Estimates, from a fitted model

# ML-estimated elastic constant C11 [GPa]; ML-estimated characteristic Debye temperature [K]; ML-estimated enthalpy of formation from the elements [eV/at.]; ML-estimated atomic volume [Å³]
Ru2SrSi2 is 211 338 -0.70 18.12
Fe2.925Ca0.081Li0.0621Na0.0069Al1.9Si3O12 is 304 715 -2.75 9.58
DySbO4 is 288 422 -2.69 12.74
Nb4Te3O16 is 148 350 -2.17 13.98
Al2Na3F9 is 105 471 -3.60 11.58
RbLiCl2 is 38.7 223 -2.19 26.7
Sc1.06Gd0.94SO2 is 218 420 -3.53 15.47
Ag0.98Si0.02 [Fm-3m] is 124 223 0.01 16.95